Estimates for ideal, clean interfaces

1. Pm-3m Po(100) on Cmce Ga(111): estimated r2SCAN+rVV10 interfacial work of separation 0.97 J/m2
2. cubic CuI(110) covered by Ta2N(11-2-1): estimated r2SCAN+rVV10 (remark: this method failed a lab check: work of separation) interfacial work of separation 1.52 J/m2